Machine-learning estimates for known or invented materials (not simulated directly):

largely disordered Al3Ti on a HfO2 substrate, interfacial oxygen 2 nm⁻²
functional: ML-r2SCAN meta-GGA
remark: a learned potential made the glass
unrelaxed W_sep: 2.65 J/m²

crystalline ReN on an Al2O3 substrate
functional: ML-r2SCAN meta-GGA
remark: a learned potential made the glass
unrelaxed W_sep: 1.62 J/m²

largely disordered Hf3Ni on an Al2O3 substrate
functional: ML-r2SCAN meta-GGA
remark: a learned potential made the glass
unrelaxed W_sep: 4.16 J/m²

largely disordered HfY on a HfO2 substrate
functional: ML-r2SCAN meta-GGA
remark: a learned potential made the glass
unrelaxed W_sep: 4.27 J/m²

Zr3Be on a ZrO2 substrate
functional: ML-r2SCAN meta-GGA
remark: a learned potential made the glass
unrelaxed W_sep: 4.14 J/m²

HfTi on a ZrO2 substrate
functional: ML-r2SCAN meta-GGA
remark: a learned potential made the glass
unrelaxed W_sep: 4.67 J/m²

largely disordered ZrTl on an Al2O3 substrate
functional: ML-r2SCAN meta-GGA
remark: a learned potential made the glass
unrelaxed W_sep: 1.81 J/m²

crystalline TaWC2 on a HfO2 substrate, interfacial oxygen 2 nm⁻²
functional: ML-r2SCAN meta-GGA
remark: a learned potential made the glass
unrelaxed W_sep: 3.48 J/m²